Estimated by a model fitted to DFT

crystal & space group & case & theory & diffusion barrier [eV] \\
\hline
GaP & F-43m & Br migration by the interstitial mechanism, zinc-blende, charge +1 & ML-predicted HSE06 & 1.33 \\